Compound; Space group; Theory; Effective mass of electrons [mₑ]
CuScHf₂N₄; P2/c, No. 13; ML-r²SCAN; 0.60
ZnTeSeO₅; Cc, No. 9; ML-r2SCAN+rVV10; 1.41
Ba₂N₂S; C2/c, No. 15; ML-r²SCAN; 1.04
LuMnSbO; P4/nmm; ML-r²SCAN; 2.9
BaTcN₃; C2/c, No. 15; ML-r2SCAN, without spin-orbit coupling, over all directions; 3.3
Tl₅V₃W₂O₁₇; P1̄, No. 2; ML-r2SCAN+rVV10; 7.4
LaCdB₅O₁₀; P2₁/c, No. 14; ML-r²SCAN; 1.75
Sr3Ag2Al2O5Se2; I4/mmm; ML-r²SCAN; 0.30
Sr₃RuIO₉; R3̄, No. 148; ML-r²SCAN; 11.3
NaSc₂Mn₂SnO₆; R3m, No. 160; ML-r2SCAN+rVV10; 0.91
Tl₃NbO₄; Cmmm, No. 65; ML-r²SCAN; 0.49
Yb3CoO6; P-1; ML-r2SCAN+rVV10; 36
Fr₂NaCoH₆; P3̄m1, No. 164; ML-r²SCAN; 0.85
BaGe₁₄BiI₇Br₂₁F₆; P1, No. 1; ML-r²SCAN; 5.0
Bi₂Te₂S; R3̄m, No. 166; ML-r2SCAN+rVV10; 0.139
SiNpO3; Pnma; ML-r²SCAN; 5.3